# Properties predicted by machine learning for real and hypothetical materials (not simulated directly)

an ML model of a dielectric-dependent hybrid + spin-orbit coupling gives the interface of BiYO3 with SrHfxSn1−xO3 (x = 0.25), pseudomorphic on SrTiO3(001) (remark: this method failed a lab check) a valence-band edge of BiYO3 above that of SrHf0.25Sn0.75O3 of 1.84 eV. an ML model of a dielectric-dependent hybrid + spin-orbit coupling predicts that β-Ga2O3/β-AlIn0.25Ga0.75O3 on β-Al1.5In0.25Ga0.25O3(001) (remark: this method failed a lab check) has a valence-band edge of β-Ga2O3 above that of β-AlIn0.25Ga0.75O3 of 0.10 eV. an ML model of a dielectric-dependent hybrid + spin-orbit coupling gives the interface of β-Al0.75In0.5Ga0.75O3 with β-AlxIn1−xGaO3 (x = 0.75), pseudomorphic on β-Al1.25Ga0.75O3(001) (remark: this method failed a lab check) a valence-band edge of β-Al0.75In0.5Ga0.75O3 above that of β-Al0.75In0.25GaO3 of 0.17 eV. an ML model of a dielectric-dependent hybrid + spin-orbit coupling predicts that β-Al0.5Ga1.5O3/β-Al1.25In0.25Ga0.5O3 on β-In0.25Ga1.75O3(−201) (remark: this method failed a lab check) has a valence-band edge of β-Al0.5Ga1.5O3 above that of β-Al1.25In0.25Ga0.5O3 of 0.16 eV. an ML model of a dielectric-dependent hybrid + spin-orbit coupling gives the interface of PbTiO3 with SrHfxSn1−xO3 (x = 0.5), pseudomorphic on LaAlO3(001) (remark: this method failed a lab check) a valence-band edge of PbTiO3 above that of SrHf0.5Sn0.5O3 of 1.88 eV. an ML model of a dielectric-dependent hybrid + spin-orbit coupling gives the interface of β-Al0.25In0.25Ga1.5O3 with β-(AlxGa1−x)2O3 (x = 0.625), pseudomorphic on β-Al0.75In0.5Ga0.75O3(001) (remark: this method failed a lab check) a valence-band edge of β-Al0.25In0.25Ga1.5O3 above that of β-Al1.25Ga0.75O3 of 0.19 eV. an ML model of a dielectric-dependent hybrid + spin-orbit coupling gives the interface of β-AlxIn1−xGaO3 (x = 0.5) with β-Al2O3, pseudomorphic on β-In0.25Ga1.75O3(010) (remark: this method failed a lab check) a valence-band edge of β-Al0.5In0.5GaO3 above that of β-Al2O3 of 0.32 eV. an ML model of a dielectric-dependent hybrid + spin-orbit coupling gives BiAl0.75Lu0.25O3/K0.5Ag0.5TaO3 on NdGaO3(001) (remark: this method failed a lab check) a valence-band edge of BiAl0.75Lu0.25O3 above that of K0.5Ag0.5TaO3 of 0.24 eV. an ML model of a dielectric-dependent hybrid + spin-orbit coupling predicts that the interface of β-Al0.25In0.25Ga1.5O3 with β-AlInxGa1−xO3 (x = 0.25), pseudomorphic on β-AlIn0.25Ga0.75O3(001) (remark: this method failed a lab check) has a valence-band edge of β-Al0.25In0.25Ga1.5O3 above that of β-AlIn0.25Ga0.75O3 of 0.16 eV. an ML model of a dielectric-dependent hybrid + spin-orbit coupling gives the interface of β-AlInxGa1−xO3 (x = 0.5) with β-AlxIn1−xGaO3 (x = 0.5), pseudomorphic on β-Al0.75In0.25GaO3(001) (remark: this method failed a lab check) a valence-band edge of β-AlIn0.5Ga0.5O3 above that of β-Al0.5In0.5GaO3 of -0.21 eV. an ML model of a dielectric-dependent hybrid + spin-orbit coupling predicts that β-Al0.25In0.25Ga1.5O3/β-Al1.5In0.25Ga0.25O3 on β-AlIn0.25Ga0.75O3(001) (remark: this method failed a lab check) has a valence-band edge of β-Al0.25In0.25Ga1.5O3 above that of β-Al1.5In0.25Ga0.25O3 of 0.32 eV. an ML model of a dielectric-dependent hybrid + spin-orbit coupling predicts that the interface of β-Al0.75In0.5Ga0.75O3 with β-Ga2O3, pseudomorphic on β-AlIn0.25Ga0.75O3(001) (remark: this method failed a lab check) has a valence-band edge of β-Al0.75In0.5Ga0.75O3 above that of β-Ga2O3 of 0.14 eV. an ML model of a dielectric-dependent hybrid + spin-orbit coupling gives the interface of β-Ga2O3 with β-(AlxGa1−x)2O3 (x = 0.625), pseudomorphic on β-AlIn0.25Ga0.75O3(−201) (remark: this method failed a lab check) a valence-band edge of β-Ga2O3 above that of β-Al1.25Ga0.75O3 of 0.28 eV. an ML model of a dielectric-dependent hybrid + spin-orbit coupling predicts that the interface of AgTaO3 with Sr0.5Ca0.5Hf0.25Sn0.75O3, pseudomorphic on KNbO3(001) (remark: this method failed a lab check) has a valence-band edge of AgTaO3 above that of Sr0.5Ca0.5Hf0.25Sn0.75O3 of 1.22 eV. an ML model of a dielectric-dependent hybrid + spin-orbit coupling gives the interface of CaZrO3 with Ba0.5Pb0.5Sn0.25Ti0.75O3, pseudomorphic on SrTiO3(001) (remark: this method failed a lab check) a valence-band edge of CaZrO3 above that of Ba0.5Pb0.5Sn0.25Ti0.75O3 of -1.17 eV. an ML model of a dielectric-dependent hybrid + spin-orbit coupling predicts that the interface of KxNa1−xNbO3 (x = 0.5) with KTaxNb1−xO3 (x = 0.5), pseudomorphic on SrTiO3(001) (remark: this method failed a lab check) has a valence-band edge of K0.5Na0.5NbO3 above that of KTa0.5Nb0.5O3 of 0.11 eV.